Approximate values: calculated results with some random noise added.

Going by approximate HSE, the binding energy (positive if they attract) (between neutral defects) for a S dopant on an O site paired with an Al dopant on a Zn site in wurtzite zinc(II) oxide (No. 186) should be about -0.26 eV.
For a system consisting of vacancy-mediated Ge diffusion on the Ru sublattice in hcp ruthenium metal, the approximate r²SCAN activation energy of diffusion is about 4.35 eV.
The metastable transition level above valence band (-3/-4) for a La-site vacancy paired with a Sr dopant on a La site in A-type lanthana, according to approximate r²SCAN, is about 0.9 eV.
Using approximate PBE0, we find that the transition level above valence band (-1/-3) for interstitial O paired with a H interstitial in monoclinic zirconium dioxide is about 4.74 eV.
Within approximate r²SCAN, the lowest energy found relative to the nearest pair (charge -1, 3.57 Å apart) for a F dopant on an O site paired with a Ba dopant on a Hf site in m-hafnia comes to about 0.6 eV.
At the approximate r2SCAN+rVV10 level, the work of separation for a Fm-3m SrTe(100)/I41/a SrMoO4(001) junction is about 0.27 J/m².
For the hole barrier from the first layer into the second for AlAs0.6875Sb0.3125/GaAs0.625Sb0.375 on InP(001), the approximate HSE06 with spin–orbit coupling value is about -0.58 eV.
